Machine-learning estimates for known or invented materials:

Q: What does ML-HSE06, on the structure from r2SCAN+U give for FeAl2Sb3O12 (space group C2/m)?
A: The electronic permittivity is 3.96.